These calculated values have been blurred a little, so none is exact

BeO (P63mc), migration of interstitial Ga, wurtzite, charge +3 | approximate r2SCAN | activation energy for migration (within the (0 0 1) plane): 2.33 eV
HfZrO4 (Pc), interstitial O atom adjacent to a single F atom replacing O, an ordered alloy | approximate HSE06 (remark: the host may rearrange around F_O–O_i(+2)) | complex binding energy, F_O(+1) + O_i(+1) → F_O–O_i(+2): -0.38 eV
cassiterite (SnO2), complex of the tin vacancy and a H_i interstitial | approximate HSE06 (remark: v_Sn–H_i can rearrange into a lower defect) | position of the -2/-3 level above the VBM: 3.14 eV
diamond cubic Si (Fd-3m), single Au atom replacing Si as a nearest neighbour of the Te-on-Si substitution | approximate HSE06 (remark: at or just beyond a band edge in HSE06) | thermodynamic +2/+1 level above the valence band: 0.07 eV
Ge (Fd-3m), vanadium migration by the interstitial mechanism, diamond-cubic, charge +2, unpaired electrons: 3 | approximate DFT-r2SCAN | barrier to long-range migration in three dimensions: 1.21 eV
monoclinic HfO2, F interstitial beside a N_O substitution | approximate HSE06 (remark: N_O–F_i(+3) can rearrange into a lower defect; the host may rearrange around N_O–F_i(+3); N_O–F_i(+2) can rearrange into a lower defect; the host may rearrange around N_O–F_i(+2); N_O–F_i can rearrange into a lower defect) | energy of the +3/+2 transition above the valence band top: 1.62 eV
4H-silicon carbide, vanadium replacing Si neighboring the C vacancy | approximate DFT-HSE06 | transition level above valence band (0/-1): 1.46 eV
GaAs, interstitial Co, q = +1, zinc-blende, unpaired electrons: 2 | approximate HSE06 (remark: The search reached its limit of time before it had tried every likely hop, so a lower path is likelier than usual) | migration barrier (in all three dimensions): 0.02 eV
monoclinic Ga2O3, C_O substitution paired with a Mg_Ga substitution | approximate HSE06 | fixed-charge binding energy (q = +2): 1.32 eV
fluorite CaF2, Sn in interstitial configuration, q = 0 | approximate HSE06 (remark: r2SCAN's barrier changed by -0.34 eV from the smaller supercell to the larger, so it may not be converged in the cell's size) | kinetic barrier to long-range diffusion (in all three dimensions): 1.59 eV
hafnon (HfSiO4), nearest-neighbor pair of a V_Hf vacancy and P replacing a Si atom | approximate HSE06 (remark: P_Si–v_Hf(-5) may not be converged; P_Si–v_Hf can rearrange into a lower defect) | (-3/-5) level measured from the valence band maximum: 6.48 eV
α-Al2O3, Ru interstitial, q = +1, unpaired electrons: 1 | approximate HSE06 | hopping barrier for long-range diffusion (within the (0 0 1) plane): 2.89 eV
In2O3, Cl_int^-1, bixbyite | approximate r2SCAN | rate-limiting migration barrier (in all three dimensions): 1.52 eV
alpha-quartz SiO2, O vacancy beside substitutional N on the O sublattice | approximate HSE06 (remark: N_O–v_O(0) has rearranged away from the named sites) | neutral-state association energy: 1.58 eV
anatase TiO2, Al substituting for Ti next to a N atom occupying an O site | approximate HSE06 | association energy for Al_Ti(-1) + N_O(+2) → Al_Ti–N_O(+1): 0.64 eV
Ta (Im-3m), Si_Ta–V_Ta pair, bcc | approximate r2SCAN | activation energy for migration (in all three dimensions): 1.5 eV